Rough figures, taken from calculations and perturbed at random.

With the approximate PBE0 functional, the binding energy ((Sc_Al-N_i)[2+] formed from Sc_Al[0] + N_i[2+], isolated defects minus complex) for Sc on Al's site next to interstitial N in wurtzite AlN (P63mc) works out to about -0.25 eV.
Evaluating the binding energy ((C_Al-Mg_Al)[5-] formed from C_Al[3-] + Mg_Al[-] + e⁻, isolated defects minus complex) for a substitutional carbon impurity at the aluminum site next to a substitutional magnesium impurity at the aluminum site (C_Al–Mg_Al) in sapphire (alumina) (remark: C_Al–Mg_Al(-5) has rearranged away from the named sites; the host may rearrange around C_Al–Mg_Al(-5); some electrons of C_Al–Mg_Al(-5) may be the host's own; C_Al–Mg_Al(-5) may not be converged; the host may rearrange around C_Al(-3)) with approximate hybrid DFT (HSE06) gives about -0.35 eV.
Based on approximate PBE0, the binding energy ((N_O-N_O)[3+] formed from N_O[0] + N_O[3+], isolated defects minus complex) for a substitutional nitrogen impurity at the oxygen site next to a substitutional nitrogen impurity at the oxygen site (N_O–N_O) in tetragonal rutile tin dioxide is estimated at 3.63 eV.
Density functional theory with approximate hybrid DFT (HSE06) puts the binding energy ((F_O-N_O)[2-] formed from F_O[-] + N_O[-], isolated defects minus complex) for a substitutional fluorine impurity at the oxygen site next to a substitutional nitrogen impurity at the oxygen site (F_O–N_O) in monoclinic HZO (Pc, an ordered alloy) at about -0.31 eV.
The binding energy ((C_O-Ta_Hf)[5+] formed from C_O[4+] + Ta_Hf[+], isolated defects minus complex) for a substitutional carbon impurity at the oxygen site next to a substitutional tantalum impurity at the hafnium site (C_O–Ta_Hf) in monoclinic hafnium oxide (remark: the host may rearrange around C_O–Ta_Hf(+5); C_O–Ta_Hf(+5) may not be converged), according to approximate hybrid DFT (HSE06), is -0.73 eV.
For reference, the approximate hybrid DFT (HSE06) binding energy ((Mg_B-H_i)[2-] formed from Mg_B[-] + H_i[-], isolated defects minus complex) for Mg on B's site next to interstitial H in h-BN (P63/mmc) is about -0.3 eV.
We consider substitutional zinc next to cobalt at an interstitial site (Zn_Si–Co_i) in silicon, for which the approximate hybrid DFT (HSE06) binding energy (Fermi energy at the conduction band edge, isolated defects minus complex) is about 1.17 eV.
